Zr2N2Se (P-3m1, No. 164) / ML-r2SCAN meta-GGA / average electron effective mass: 0.40 m0
CaMg2P2 (Cmc21) / ML-r2SCAN meta-GGA / average electron effective mass: 0.42 m0
RbRuPoO6 (P312) / ML-r2SCAN meta-GGA / average electron effective mass: 2.9 m0
LuNi2BiI2O12 (P2_12_12_1, No. 19) / ML-r2SCAN meta-GGA / average electron effective mass: 1.12 m0
Ba2CaBi6Ta6O27 (Immm, No. 71) / ML-r2SCAN meta-GGA / average electron effective mass: 0.65 m0
MgMn3Br8 (R-3m, No. 166) / ML-r2SCAN+U+rVV10 / average electron effective mass: 1.87 m0
Al4SnO7 (Pmn21) / ML-r2SCAN, without spin-orbit coupling, over all directions / average electron effective mass: 0.72 m0
C7H7InCuO6 (C2/c) / ML-r2SCAN+rVV10 / average electron effective mass: 26.2 m0
NaSrF3 (P-6) / ML-r2SCAN+rVV10 / average electron effective mass: 0.56 m0
C22H8F14I2O4 (P-1, No. 2) / ML-r2SCAN+rVV10 / average electron effective mass: 5.6 m0
K2OF2 (P312, No. 149) / ML-r2SCAN meta-GGA / average electron effective mass: 6.8 m0
CsRbMg2Bi2 (I-4m2, No. 119) / ML-r2SCAN+rVV10 / average electron effective mass: 0.104 m0
Ni3O(OH)4 (P-3m1, No. 164) / ML-r2SCAN+U / average electron effective mass: 0.48 m0
Si7As2P7N7O26 (P2_1/m, No. 11) / ML-r2SCAN meta-GGA / average electron effective mass: 8.5 m0
Li6Si2Se7 (P-42_1m, No. 113) / ML-r2SCAN meta-GGA / average electron effective mass: 0.66 m0
Ba2GeO4 (barium orthogermanate) (I4/mmm, No. 139) / ML-r2SCAN meta-GGA / average electron effective mass: 0.42 m0
Bi5CuS8 (F-43m, No. 216) / ML-r2SCAN+rVV10 / average electron effective mass: 0.45 m0
Na2LiBSbBr9 (Cmc2_1, No. 36) / ML-r2SCAN+rVV10 / average electron effective mass: 2.06 m0
Ba2Sb(FeO3)2 (C2/m) / ML-r2SCAN+U / average electron effective mass: 0.72 m0
C10H13N3O6 (P1, No. 1) / ML-r2SCAN meta-GGA / average electron effective mass: 9.0 m0
C2H5N3NaO4SbS (P-1, No. 2) / ML-r2SCAN+rVV10 / average electron effective mass: 3.5 m0
YSc3Te6 (R32, No. 155) / ML-r2SCAN+rVV10 / average electron effective mass: 0.89 m0
Cd3Hg2Se3S2 (R-3m) / ML-r2SCAN meta-GGA / average electron effective mass: 0.090 m0
LiLaYTiO5Cl (P4/nmm) / ML-r2SCAN+rVV10 / average electron effective mass: 1.32 m0
Ca2Pb3O8 (C2/m, No. 12) / ML-r2SCAN meta-GGA / average electron effective mass: 0.38 m0
Na2CeCu2Se4 (C2/m) / ML-r2SCAN+rVV10 / average electron effective mass: 26.2 m0
Ge10H13N2O7Ag (P-1, No. 2) / ML-r2SCAN+rVV10 / average electron effective mass: 1.56 m0
NaLaMgH6 (P3, No. 143) / ML-r2SCAN meta-GGA / average electron effective mass: 1.08 m0
Ba3MgFeCo3S10 (P6_3/m, No. 176) / ML-HSE06 with spin-orbit coupling where it matters, over all directions / average electron effective mass: 4.5 m0
Sr5N2Se2 (C2/m, No. 12) / ML-r2SCAN meta-GGA / average electron effective mass: 0.31 m0
MgInPSe (R3m, No. 160) / ML-r2SCAN+rVV10 / average electron effective mass: 0.155 m0
C6H18N8O6S2 (P-1, No. 2) / ML-r2SCAN+rVV10 / average electron effective mass: 5.7 m0